Estimates for ideal, clean interfaces

Calculations on a film of V2AlC (0001) [P6_3/mmc] on HfO2 (100) [Pca2_1] with ML-r2SCAN+rVV10 (remark: this method failed a lab check: work of separation) yield a work per unit area to separate the interface into two free surfaces of 2.55 J/m2. With ML-r2SCAN+rVV10, we obtain for Fm-3m InTe(100) on I4/mcm V5Si3(100) a work per unit area to separate the interface into two free surfaces of 2.17 J/m2. With ML-r2SCAN+rVV10, we obtain for Cmcm ScGe2(021) on Fdd2 Au2O3(110) (remark: this method failed a lab check: work of separation) a work per unit area to separate the interface into two free surfaces of 4.52 J/m2. With ML-r2SCAN+rVV10, we obtain for a film of YRh2 (110) [Fd-3m] on HfIr3 (100) [Pm-3m] a work per unit area to separate the interface into two free surfaces of 4.44 J/m2. With ML-r2SCAN+rVV10, we obtain for a film of PtSn (10-11) [P6_3/mmc] on Nb2Se3 (10-1) [P2_1/m] a work per unit area to separate the interface into two free surfaces of 1.12 J/m2. Calculations on a film of Y3Ge5 (011) [Fdd2] on YSi2 (001) [I4_1/amd] with ML-r2SCAN+rVV10 yield a work per unit area to separate the interface into two free surfaces of 1.97 J/m2. Calculations on a film of SrAg5 (10-10) [P6/mmm] on CaSnO3 (0001) [R-3] with ML-r2SCAN+rVV10 (remark: this method failed a lab check: work of separation) yield a work per unit area to separate the interface into two free surfaces of 1.08 J/m2. With ML-r2SCAN+rVV10, we obtain for P63/mmc Tm(10-11) on I4/mmm Gd2BiO2(101) a work per unit area to separate the interface into two free surfaces of 2.48 J/m2. Calculations on a film of V3S (110) [I-42m] on TmIn3 (110) [Pm-3m] with ML-r2SCAN+rVV10 yield a work per unit area to separate the interface into two free surfaces of 2.1 J/m2. Calculations on a film of SrZrO3 (100) [Pm-3m] on ScAuSn (100) [F-43m] with ML-r2SCAN+rVV10 yield a work per unit area to separate the interface into two free surfaces of 1.31 J/m2. With ML-r2SCAN+rVV10, we obtain for a film of Cu2SnTe3 (101) [Imm2] on RbN3 (100) [I4/mcm] (remark: this method failed a lab check: work of separation) a work per unit area to separate the interface into two free surfaces of 0.33 J/m2. With ML-r2SCAN+rVV10, we obtain for Pmmn TaNi3(001) on Pm-3m YbPd(111) a work per unit area to separate the interface into two free surfaces of 3.52 J/m2.